## Ag3BiTe3 [R-3], neutral Bi vacancy (VBi), Bi-rich
ML-r2SCAN results
formation energy E_f: 1.66 eV

## iridium [Fm-3m], silicon dissolved at low concentration
ML-r2SCAN results
enthalpy of solution from the pure element: -0.43 eV